Calculated results with some random noise added

{"formula": "HfO2", "sg": "Pca21", "case": "Ti on Hf's site next to Zr on Hf's site", "xc": "approximate HSE06", "(2-/-) level relative to the valence band maximum [eV]": 5.09}
{"formula": "4H-SiC", "sg": "P63mc", "case": "interstitial N next to interstitial O", "xc": "approximate HSE06", "remark": "N_i–O_i can rearrange into a lower defect; the host may rearrange around N_i–O_i(+1)", "(-/+) level relative to the valence band maximum [eV]": 1.43}
{"formula": "alpha-alumina", "sg": "R-3c, rhombohedral", "case": "hafnium-chlorine pair (Hf_{Al}–Cl_{O})", "xc": "approximate HSE06", "remark": "Cl_O–Hf_Al(0) has rearranged away from the named sites; the host may rearrange around Cl_O–Hf_Al(0); the host may rearrange around Cl_O–Hf_Al(-2)", "(2-/0) level relative to the valence band maximum [eV]": 7.62}
{"formula": "β-silicon nitride", "case": "hydrogen-titanium pair (H_{i}–Ti_{Si})", "xc": "approximate HSE06", "(-/0) level relative to the valence band maximum [eV]": 2.9}